Estimated by a model fitted to DFT

{"compound": "TaSi₂ (0001)/TiSi₂ (010) [Fddd] interface", "method": "ML-r²SCAN+rVV10", "work of separation [J/m²]": 4.2}
{"compound": "TaN (101̄0) [P6̄m2]/SrNbO₃ (010) interface", "method": "ML-r²SCAN+rVV10", "work of separation [J/m²]": 2.4}
{"compound": "P42/mnm MoO2(100) on F-43m ThNiSn(110)", "method": "ML-r²SCAN+rVV10", "remark": "this method failed a lab check: work of separation", "work of separation [J/m²]": 1.8}
{"compound": "CaAg (001)/Cd (0001) interface", "method": "ML-r²SCAN+rVV10", "work of separation [J/m²]": 1.5}
{"compound": "InGaSb₂ (001) [zincblende (100)]/SnF₃ (100) interface", "method": "ML-r²SCAN+rVV10", "work of separation [J/m²]": 0.5}
{"compound": "V₃Ge (110)/GdNbO₄ (110) interface", "method": "ML-r²SCAN+rVV10", "remark": "this method failed a lab check: work of separation", "work of separation [J/m²]": 2}
{"compound": "TaB (010)/IrO₂ (101) interface", "method": "ML-r²SCAN+rVV10", "work of separation [J/m²]": 5.6}
{"compound": "Th (111)/AlTi₄N₃ (0001) interface", "method": "ML-r²SCAN+rVV10", "work of separation [J/m²]": 3.3}